Estimated by a model fitted to DFT

{"formula": "Pm-3m HfIr3(111) with a Fm-3m YP(100) overlayer", "xc": "ML-predicted r²SCAN+rVV10", "W_sep [J/m^2]": 2.8}
{"formula": "R-3c TeO3(01-12) with a P4_2/mnm ZnF2(100) overlayer", "xc": "ML-predicted r²SCAN+rVV10", "W_sep [J/m^2]": 1.6}
{"formula": "I4/mmm ZrAl3(001) with a P4/nmm ZrS(001) overlayer", "xc": "ML-predicted r²SCAN+rVV10", "W_sep [J/m^2]": 1}
{"formula": "Pnma ScAlO3(100) with a Pm-3n V3Sb(110) overlayer", "xc": "ML-predicted r²SCAN+rVV10", "remark": "this method failed a lab check: work of separation", "W_sep [J/m^2]": 2.7}
{"formula": "Fm-3m Pt(111) with a P6_3/mmc Ti3SiC2(0001) overlayer", "xc": "ML-predicted r²SCAN+rVV10", "W_sep [J/m^2]": 6.1}
{"formula": "CuZn(110) on LaGaO3(120) (orthorhombic perovskite structure)", "xc": "ML-predicted r²SCAN+rVV10", "remark": "this method failed a lab check: a work of adhesion's change between two substrates", "W_sep [J/m^2]": 1.2}
{"formula": "Fd-3m La2Hf2O7(110) with a F-43m TmNiSb(110) overlayer", "xc": "ML-predicted r²SCAN+rVV10", "W_sep [J/m^2]": 1}
{"formula": "P-3m1 Ta2C(0001) with a R-3m PtCoO2(01-12) overlayer", "xc": "ML-predicted r²SCAN+rVV10", "W_sep [J/m^2]": 4.5}